Values estimated by a neural network for real and hypothetical materials

ML-hybrid DFT (HSE06) run on Ca3BiN in #221, La substituting for Ca (LaCa) (remark: further charges may be stable) finished: (0/1+) level relative to the valence band maximum = 1.03 eV
ML-HSE06 with spin–orbit coupling run on Si0.875Sn0.125/ZnSe0.6875Te0.3125 on Si(001) (remark: this method failed a lab check) finished: Ev(Si0.875Sn0.125) - Ev(ZnSe0.6875Te0.3125) = 0.43 eV
ML-r2SCAN+rVV10 run on melt-quenched amorphous ZrHfOx (Zr:Hf = 96:4) (remark: a learned potential made the glass) finished: formation energy = -3.67 eV/atom
ML-r2SCAN with hybrid band edges run on GaP channel with an a-TiO1.45N0.36 dielectric (remark: a learned potential made the glass; this method failed a lab check) finished: electron injection barrier = -0.19 eV